# Learned estimates of DFT results for possibly hypothetical materials (not first-principles results)

We ran an ML model of the study of a defect (r²SCAN, against HSE06's band edges) on interstitial H in Bi10Mo3O24 in C2 (remark: further charges may be stable) and found that its ΔH_f of the defect at E_F = E_VBM + E_g/2 in its most favorable growth limit is 0.21 eV.

We ran ML-r²SCAN+rVV10 with HSE06 band edges on the point defect Mo_Al in ordered In0.875Al0.125As in F-43m, #216 (in the growth limit that most favours this defect) (remark: further charges may be stable) and found that its formation energy with the Fermi level at midgap is 1.64 eV.

When the point defect Hg_Ca in GaYCa3O6 in R3m, #160 (in the growth limit that most favours this defect) is calculated with ML-r²SCAN with HSE06 band edges (remark: further charges may be stable), the formation energy with the Fermi level at midgap is 0.96 eV.

When the point defect H_i in ReMo5LaSe2S6 in P1, #1 (in the growth limit that most favours this defect) is calculated with ML-r²SCAN+rVV10 with HSE06 band edges (remark: further charges may be stable), the formation energy with the Fermi level at midgap is 1.39 eV.